Estimates, from a fitted model

ML-estimated energy gap [eV]
Al₀.₀₃Cr₁.₉₇O₃ (aluminum chromium oxide) 3.3
ZrCuS3 1.3
Ir₆Ga₃₂S₂₁ (iridium gallium sulfide) 1.9
RuSi₀.₀₆Ge₀.₉₄ (P2₁3, no. 198) 0.19
SrV₂Fe₂O₈ (strontium vanadium iron oxide) 1.6
CsNdZnS₃ (cesium neodymium zinc sulfide) 3.2
B₈Cl₂O₁₁ 7.4
AgB2F8 (P21/c) 2.7
Fe₀.₁Sn₀.₉Se₀.₉S₀.₁ 0.67
DyRbZnS₃ (dysprosium rubidium zinc sulfide) 3.3
Eu3Nd4Ag2GeS12 1.8
Li₂Al₂Si₀.₅₃Ge₀.₄₇S₆ 3.9
Zn₂Pr₀.₉₅Gd₀.₀₅O₄ (zinc praseodymium gadolinium oxide) 3.3
CoTl₂GeTe₄ 0.54
BaAl₂TiS₆ (barium aluminum titanium sulfide) 1.9
KErCl₄ (potassium erbium chloride) 6.5
Ga₃SiRb₂.₉Cs₀.₁Se₈ 2.6
Cd₃Al₂Te₆ (cadmium aluminum telluride) 2.1
Co0.3Ni0.7H2O2 3.3
NaSrCO₃F (P-6m2, no. 187) 6.4
GeO3 4.4
SrV2H2O7 (C2/c) 2.9
BeWS4 (C2/m) 1.9
Ge₀.₂Te₀.₀₈Pb₀.₉₂S₀.₈ 1.0
Y(InO₂)₃ 3.3
MoHgC2O4 2.9
CoPSe (cobalt phosphoselenide) 0.43
BaLa₂(CuO₃)₂ 1.6
Ti2Fe0.4Hg0.6O5 1.9
NaInSe₀.₈₈S₁.₁₂ 2.6
Dy₃O₃₄P₇Se₆ 5.6
Si₀.₉₈Mg₂Ge₀.₀₂O₄ (Pnma, no. 62) 8.2